Machine-learning estimates, not calculations

monoclinic As2Te3(001)/rhombohedral PrAlO3(01-12) by ML-r²SCAN+rVV10 -> interfacial work of separation 0.71 J m⁻²